Formula	Functional	Remark	Work of separation [J/m²]
trigonal TiSe2(0001)/cubic Si(111), coincidence cell 3	ML-r²SCAN+rVV10	this method failed a lab check	1.19
F-43m GaAs(110) on Fd-3m C(110)	ML-r²SCAN+rVV10	this method failed a lab check	2.60
tetragonal HfH2(101)/cubic CdS(100)	ML-r²SCAN+rVV10	this method failed a lab check	1.58
cubic PbSe(110)/cubic CaO(100)	ML-r²SCAN+rVV10	this method failed a lab check	0.49